# Output of a DFT surrogate for possibly hypothetical materials

* P4/nmm WO3(001) on R-3m BaNiF6(10-10): ML-r²SCAN+rVV10 with HSE06 band edges conduction band offset (WO3 relative to BaNiF6) -0.7 eV
* MgO2H2(0001)/K2SO4(010) heterojunction: ML-r²SCAN+rVV10 with HSE06 band edges conduction band offset (MgO2H2 relative to K2SO4) -0.1 eV
* LaLuO3(100)/GaSb(100) heterojunction: ML-r²SCAN+rVV10 with HSE06 band edges conduction band offset (LaLuO3 relative to GaSb) 2.3 eV
* ZrS3(001)/AlSb(110) heterojunction: ML-r²SCAN+rVV10 with HSE06 band edges conduction band offset (ZrS3 relative to AlSb) -0.9 eV
* AlInAs2(100) [zincblende (110)]/Cs2S(001) heterojunction: ML-r²SCAN+rVV10 with HSE06 band edges conduction band offset (AlInAs2 relative to Cs2S) -1.3 eV
* RbLaSe2(0001)/ScAl3N4(010) [wurtzite (11-20)] heterojunction: ML-r²SCAN+rVV10 with HSE06 band edges conduction band offset (RbLaSe2 relative to ScAl3N4) 1.0 eV
* PrOBr(001)/ZnO(0001)B heterojunction, lattice match 2: ML-r²SCAN+rVV10 with HSE06 band edges (remark: 4f levels left out) conduction band offset (PrOBr relative to ZnO) 1.9 eV
* ScVO4(101)/Ge2ON2(100) heterojunction: ML-r²SCAN+rVV10 with HSE06 band edges conduction band offset (ScVO4 relative to Ge2ON2) -0.7 eV
* ScN(100)/Li3Sb(110) heterojunction: ML-r²SCAN+rVV10 with HSE06 band edges conduction band offset (ScN relative to Li3Sb) -0.9 eV
* NaBr(100)/Bi2Te3(0001) heterojunction: ML-r²SCAN+rVV10 with HSE06 band edges conduction band offset (NaBr relative to Bi2Te3) 3.5 eV
* ZnSe(111)A/YF3(101) heterojunction: ML-r²SCAN+rVV10 with HSE06 band edges conduction band offset (ZnSe relative to YF3) -2.5 eV
* LaSb5O12(10-14)/Cu2ZnSnS4(100) heterojunction: ML-r²SCAN+rVV10 with HSE06 band edges conduction band offset (LaSb5O12 relative to Cu2ZnSnS4) 1.1 eV
* cubic HfO2(110)/SrS(100) heterojunction: ML-r²SCAN+rVV10 with HSE06 band edges conduction band offset (HfO2 relative to SrS) 0.7 eV
* SrHBr(001)/ZnSe(100) heterojunction, lattice match 2: ML-r²SCAN+rVV10 with HSE06 band edges conduction band offset (SrHBr relative to ZnSe) 1.1 eV
* KErS2(10-11)/Si(100) heterojunction: ML-r²SCAN+rVV10 with HSE06 band edges (remark: 4f levels left out) conduction band offset (KErS2 relative to Si) 0.3 eV
* R-3c Al2O3(0001) on Cmcm BaPdS2(110): ML-r²SCAN+rVV10 with HSE06 band edges conduction band offset (Al2O3 relative to BaPdS2) 4.1 eV
* Fd-3m Ge(110) on I-42d AgGaS2(101): ML-r²SCAN+rVV10 with HSE06 band edges conduction band offset (Ge relative to AgGaS2) -0.2 eV
* Ba3V2O8(01-12)/AlN(11-20) heterojunction: ML-r²SCAN+rVV10 with HSE06 band edges conduction band offset (Ba3V2O8 relative to AlN) -1.9 eV
* Pnnm PtO2(010) on Amm2 BaTiO3(010): ML-r²SCAN+rVV10 with HSE06 band edges conduction band offset (PtO2 relative to BaTiO3) -0.4 eV
* BaTe3(101)/GaAs(111)B heterojunction: ML-r²SCAN+rVV10 with HSE06 band edges conduction band offset (BaTe3 relative to GaAs) -0.5 eV
* ScVO4(101)/Ho2O3(110) heterojunction: ML-r²SCAN+rVV10 with HSE06 band edges (remark: 4f levels left out) conduction band offset (ScVO4 relative to Ho2O3) -2.2 eV
* Pb2O3(100)/normal spinel NiAl2O4(110) heterojunction: ML-r²SCAN+rVV10 with HSE06 band edges conduction band offset (Pb2O3 relative to NiAl2O4) -2.8 eV
* Ar(100)/hexagonal CdS(0001)A heterojunction: ML-r²SCAN+rVV10 with HSE06 band edges conduction band offset (Ar relative to CdS) 3.5 eV
* CaF2(111)/K2PdCl4(201) heterojunction: ML-r²SCAN+rVV10 with HSE06 band edges conduction band offset (CaF2 relative to K2PdCl4) 3.8 eV